Surrogate-model predictions (not simulated directly):

With ML-r2SCAN, we obtain for Ca2Ir4MgAs3 [P-4m2] an interband ε2 (3 eV) of 11.3.

With ML-r2SCAN, we obtain for Rb2K2TeO5 [P-1] a hole mass (along c) of 11.2 m_e.

Calculations on GdSeAt [Pmmn] with ML-r²SCAN+rVV10 shifted to the HSE06 gap yield a refractive index at long wavelengths of 2.35.

With ML-r2SCAN, we obtain for monoclinic La<sub>2</sub>NiRuGe<sub>2</sub> [Cm, monoclinic] a transverse sound speed of 2.08 km/s.